Surrogate-model predictions

rock-salt NbN (100) with a TiSi<sub>2</sub> (021) (Cmcm) overlayer | ML-estimated r2SCAN+rVV10 | work of separation: 1.75 J/m²